# Estimates from a network trained on simulations for known or invented materials (not first-principles results)

With ML-r2SCAN+U, we obtain for SiVO₄(OH) [P2₁/c] a shear modulus of 44 GPa.

With ML-r2SCAN+rVV10, we obtain for the (101̄4) face of Chevrel-phase NdMo₆Se₈ a work function of 5.0 eV.

Calculations on TlErS₂(0001) covered by InSe(0001) (P6₃/mmc) with ML-r2SCAN+rVV10 with HSE06 band edges (remark: 4f levels left out) yield a valence offset (film less substrate) of -1.4 eV.

With ML-DFT-r2SCAN, we obtain for a-Fe–Ta–Si–B (75 at.% Fe, 16 at.% Ta, 4 at.% Si and 5 at.% B) (remark: a learned potential made the glass) a formation energy of 0.1 eV/atom.

Calculations on SiC(110) (F4̄3m) covered by V₂O₅(001) with ML-r2SCAN+rVV10 with HSE06 band edges yield a valence offset (film less substrate) of -1.3 eV.

Calculations on ZrOS(100) covered by RbGeI₃(100) with ML-r2SCAN+rVV10 with HSE06 band edges yield a valence offset (film less substrate) of 2.4 eV.

With ML-HSE06 + SOC, we obtain for an AlAs/InP heterostructure on a (001) GaP substrate (remark: this method failed a lab check) a hole barrier from the first layer into the second of -0.2 eV.

With ML-DFT-r2SCAN, we obtain for WCr₄Ga [F4̄3m] an energy of formation of 0.2 eV/atom.

Calculations on amorphous Ge45S41Sr14 with ML-r2SCAN+rVV10 (remark: a learned potential made the glass) yield a density of 4.0 g/cm³.

With ML-DFT-r2SCAN, we obtain for non-crystalline In-Ti-O-N (cation ratio In:Ti = 86:14, N/(N+O) = 0.2) (remark: a learned potential made the glass) a static dielectric constant of 20.

Calculations on the (001) face of ZnAlNOF₆ [Imma] with ML-r2SCAN+rVV10 yield a surface energy of 0.6 J/m2.

With ML-r2SCAN+rVV10, we obtain for Rb₅KBr₆ [C2/m] a mean electron mass of 0.4 m_e.